Machine-learning estimates, not calculations

Compound; Symmetry; System; Functional; Result
antiferrodistortive SrTiO3; -; hafnium–vacancy complex (HfTi–VSr); estimated HSE06 hybrid DFT; pair binding energy (neutral defects, positive means attraction) -0.04 eV
ZrSiO4; I41/amd; boron–indium complex (BZr–InZr); surrogate HSE06 hybrid DFT; pair binding energy (B_Zr^• + In_Zr′ → (B_Zr–In_Zr)^×, positive means attraction) 0.82 eV
anatase TiO2; I41/amd; Al on Ti's site next to Be on Ti's site; ML-estimated HSE06 hybrid DFT; pair binding energy (Al_Ti′ + Be_Ti^× → (Al_Ti–Be_Ti)′, positive means attraction) 0.55 eV
zinc oxide ZnO; -; calcium–carbon complex (Ca_Zn–C_i); ML-predicted HSE06 hybrid DFT; pair binding energy (Fermi energy at mid-gap, positive means attraction) 0.23 eV
β-Si3N4; -; tin–beryllium complex (Sn_Si–Be_i); ML-estimated HSE06 hybrid DFT; pair binding energy (Sn_Si′′ + Be_i^× → (Sn_Si–Be_i)′′, positive means attraction) 1.01 eV
monoclinic ZrO2; P21/c; indium–tungsten complex (InZr–WZr); ML-HSE06 hybrid DFT; pair binding energy (In_Zr′ + W_Zr^•• → (In_Zr–W_Zr)^•, positive means attraction) 0.6 eV
α-quartz SiO2; -; sodium–copper complex (Na_Si–Cu_i); estimated HSE06 hybrid DFT; pair binding energy (Na_Si′ + Cu_i^• → (Na_Si–Cu_i)^×, positive means attraction) 3.19 eV
hafnon (HfSiO4); -; beryllium–zinc complex (BeSi–ZnSi); ML-HSE06 hybrid DFT; pair binding energy (Be_Si′′ + Zn_Si′ → (Be_Si–Zn_Si)′′′, positive means attraction) -0.11 eV
4H-SiC; -; lithium–chlorine complex (Li_Si–Cl_i); ML-HSE06 hybrid DFT; pair binding energy (Li_Si′′ + Cl_i^• → (Li_Si–Cl_i)′, positive means attraction) 2.63 eV
aluminum nitride AlN; -; boron–manganese complex (BAl–MnAl); estimated HSE06 hybrid DFT; pair binding energy (B_Al^× + Mn_Al^× → (B_Al–Mn_Al)^×, positive means attraction) 0.26 eV
copper oxide Cu2O; Pn-3m; fluorine–sodium complex (F_i–Na_i); surrogate HSE06 hybrid DFT; pair binding energy (neutral defects, positive means attraction) 2.57 eV
hafnium zirconium oxide HfZrO4; Pc; calcium–iron complex (CaZr–FeHf), alloy in an ordered configuration; ML-estimated HSE06 hybrid DFT; pair binding energy (neutral defects, positive means attraction) 0.7 eV